# Neural-network predictions for known or invented materials

Calculations on the BeGa4Te7(20-1) surface in P2_1, monoclinic with ML-r2SCAN yield a valence band maximum below the vacuum level of 5.3 eV.
Calculations on In2GeS4 in P-3, trigonal with ML-r2SCAN+rVV10 yield a predicted bandgap of 0.7 eV.